* SiO₂(111) (α-cristobalite structure)/Cu₃Au(111) interface: ML-r2SCAN+rVV10 with HSE06 band edges electron barrier 4.91 eV